ML-r²SCAN+rVV10 with HSE06 band edges predicts that P63/mmc InSe(0001) on Fm-3m NaBr(110) has a valence band lineup (InSe measured from NaBr) of 1.3 eV.
ML-r²SCAN+rVV10 with HSE06 band edges predicts that hexagonal InGaO₃(0001) covered by cubic BaO(100) has a valence band lineup (BaO measured from InGaO₃) of 3.2 eV.
ML-r²SCAN+rVV10 with HSE06 band edges gives tetragonal Bi₂O₂Te(103) covered by rhombohedral KDyS₂(101̄4) (remark: 4f levels left out) a valence band lineup (KDyS₂ measured from Bi₂O₂Te) of -1.1 eV.
ML-r²SCAN+rVV10 with HSE06 band edges gives monoclinic BiS₂(101̄) covered by cubic InSb(110) a valence band lineup (InSb measured from BiS₂) of 0.9 eV.
ML-r²SCAN+rVV10 with HSE06 band edges predicts that cubic SiGe(110) covered by rhombohedral RbYS₂(112̄0) has a valence band lineup (RbYS₂ measured from SiGe) of -2.3 eV.
ML-r²SCAN+rVV10 with HSE06 band edges predicts that cubic Cu₃TaS₄(110) covered by cubic CaSe(100) has a valence band lineup (CaSe measured from Cu₃TaS₄) of 0.1 eV.
ML-r²SCAN+rVV10 with HSE06 band edges predicts that cubic InAs(111)A covered by rhombohedral MgTiO₃(0001) has a valence band lineup (MgTiO₃ measured from InAs) of -3.8 eV.
ML-r²SCAN+rVV10 with HSE06 band edges gives cubic BeS(100) covered by tetragonal InGaSb₂(001) [zincblende (100)] a valence band lineup (InGaSb₂ measured from BeS) of 2.3 eV.
ML-r²SCAN+rVV10 with HSE06 band edges predicts that chalcopyrite AgInTe₂(110) covered by cubic PbTe(110) has a valence band lineup (PbTe measured from AgInTe₂) of 0.0 eV.
ML-r²SCAN+rVV10 with HSE06 band edges gives Pnma SrV2O6(001) on Cmc21 Y3GaO6(110) a valence band lineup (SrV₂O₆ measured from Y₃GaO₆) of -0.8 eV.
ML-r²SCAN+rVV10 with HSE06 band edges predicts that P21/c Ba2TiO4(10-1) on P21/m HfS3(001) has a valence band lineup (Ba₂TiO₄ measured from HfS₃) of 0.1 eV.
ML-r²SCAN+rVV10 with HSE06 band edges predicts that monoclinic Ta₂O₅(100) covered by anti-Ruddlesden-Popper Ca₄P₂O(001) has a valence band lineup (Ca₄P₂O measured from Ta₂O₅) of 3.7 eV.